Properties predicted by machine learning for materials that may not exist:

Calculations on amorphous Sn16Ag6Se78 with ML-r²SCAN+rVV10 (remark: a learned potential made the glass) yield a formation energy of -0.07 eV/atom.

With ML-r²SCAN+rVV10, we obtain for non-crystalline Ge₀.₃₃Te₀.₃₆Se₀.₃₁ (remark: a learned potential made the glass) a formation energy of -0.06 eV/atom.

With ML-r²SCAN+rVV10, we obtain for non-crystalline Al₀.₇₂Zn₀.₁₉Si₀.₀₉O₁.₄₅ (remark: a learned potential made the glass) a formation energy of -2.94 eV/atom.

With ML-r²SCAN+rVV10, we obtain for amorphous Cr42Si30Al28 oxide (remark: a learned potential made the glass) a formation energy of -2.66 eV/atom.

With ML-r²SCAN+rVV10, we obtain for non-crystalline In₀.₉₃W₀.₀₇O₁.₆ (remark: a learned potential made the glass) a formation energy of -1.83 eV/atom.

With ML-r²SCAN+rVV10, we obtain for amorphous Hf48Al34Ni18 oxide (remark: a learned potential made the glass) a formation energy of -3.33 eV/atom.

Calculations on non-crystalline Zn₀.₆₄In₀.₂₅Sn₀.₁₁O₁.₂₄ with ML-r²SCAN+rVV10 (remark: a learned potential made the glass) yield a formation energy of -1.64 eV/atom.

With ML-r²SCAN+rVV10, we obtain for non-crystalline As₀.₃Te₀.₂₁Se₀.₄₉ (remark: a learned potential made the glass) a formation energy of 0.02 eV/atom.

Calculations on non-crystalline Hf₀.₆₈In₀.₃₂O₁.₈₄ with ML-r²SCAN+rVV10 (remark: a learned potential made the glass) yield a formation energy of -3.16 eV/atom.

With ML-r²SCAN+rVV10, we obtain for non-crystalline P₀.₉₁Ba₀.₀₆Ga₀.₀₃O₂.₃₈ (remark: a learned potential made the glass) a formation energy of -2.29 eV/atom.

Calculations on non-crystalline Zn₀.₅₆Sn₀.₃₄Mg₀.₁O₁.₃₄ with ML-r²SCAN+rVV10 (remark: a learned potential made the glass) yield a formation energy of -1.77 eV/atom.

Calculations on non-crystalline Hf₀.₁₄Te₀.₄₆Se₀.₄ with ML-r²SCAN+rVV10 (remark: a learned potential made the glass) yield a formation energy of -0.33 eV/atom.

With ML-r²SCAN+rVV10, we obtain for non-crystalline TeTiOxNy (Te:Ti = 52:48, O:N = 95:5) (remark: a learned potential made the glass) a formation energy of -2.09 eV/atom.

Calculations on amorphous Si57B26Mg17 oxide with ML-r²SCAN+rVV10 (remark: a learned potential made the glass) yield a formation energy of -2.85 eV/atom.

With ML-r²SCAN+rVV10, we obtain for non-crystalline Ge₀.₄₄Mg₀.₂₅Sn₀.₁₆Zr₀.₁₅O₁.₇₅ (remark: a learned potential made the glass) a formation energy of -2.28 eV/atom.

Calculations on non-crystalline Si₀.₈₈In₀.₁₂O₁.₉₄ with ML-r²SCAN+rVV10 (remark: a learned potential made the glass) yield a formation energy of -2.81 eV/atom.

Calculations on non-crystalline Hf₀.₅₆Zr₀.₂₅Ge₀.₁₉O₂ with ML-r²SCAN+rVV10 (remark: a learned potential made the glass) yield a formation energy of -3.34 eV/atom.

Calculations on non-crystalline SiGaOxNy (Si:Ga = 96:4, O:N = 70:30) with ML-r²SCAN+rVV10 (remark: a learned potential made the glass) yield a formation energy of -2.26 eV/atom.

Calculations on non-crystalline Ge₀.₃₉As₀.₂₉Te₀.₃₂ with ML-r²SCAN+rVV10 (remark: a learned potential made the glass) yield a formation energy of 0.09 eV/atom.

With ML-r²SCAN+rVV10, we obtain for amorphous Si44Al39Y17 oxide (remark: a learned potential made the glass) a formation energy of -3.21 eV/atom.

With ML-r²SCAN+rVV10, we obtain for amorphous Nb17Ge7Te53In23 (remark: a learned potential made the glass) a formation energy of -0.25 eV/atom.

Calculations on amorphous In72Zn19Co9 oxide with ML-r²SCAN+rVV10 (remark: a learned potential made the glass) yield a formation energy of -1.75 eV/atom.

With ML-r²SCAN+rVV10, we obtain for non-crystalline W₀.₃Co₀.₁₆Te₀.₃₅Se₀.₁₉ (remark: a learned potential made the glass) a formation energy of -0.07 eV/atom.

Calculations on non-crystalline Mg₀.₇₁Ta₀.₂₉O₁.₄₃₅ with ML-r²SCAN+rVV10 (remark: a learned potential made the glass) yield a formation energy of -3.00 eV/atom.

With ML-r²SCAN+rVV10, we obtain for amorphous Zr81Mg19 oxide (remark: a learned potential made the glass) a formation energy of -3.56 eV/atom.

Calculations on amorphous Hf60Ta23Si17 oxide with ML-r²SCAN+rVV10 (remark: a learned potential made the glass) yield a formation energy of -3.41 eV/atom.

With ML-r²SCAN+rVV10, we obtain for non-crystalline SiYNbOxNy (Si:Y:Nb = 56:33:11, O:N = 80:20) (remark: a learned potential made the glass) a formation energy of -2.87 eV/atom.

With ML-r²SCAN+rVV10, we obtain for amorphous B56Mg19Si15Ni10 oxide (remark: a learned potential made the glass) a formation energy of -2.63 eV/atom.

With ML-r²SCAN+rVV10, we obtain for amorphous Ge29As34S37 (remark: a learned potential made the glass) a formation energy of -0.08 eV/atom.

Calculations on amorphous Ni85Ti15 oxide with ML-r²SCAN+rVV10 (remark: a learned potential made the glass) yield a formation energy of -1.83 eV/atom.

With ML-r²SCAN+rVV10, we obtain for non-crystalline Ge₀.₂₁Si₀.₃Te₀.₁₈Se₀.₃₁ (remark: a learned potential made the glass) a formation energy of -0.09 eV/atom.

With ML-r²SCAN+rVV10, we obtain for amorphous Si50In38Sn6Zr6 oxide (remark: a learned potential made the glass) a formation energy of -2.49 eV/atom.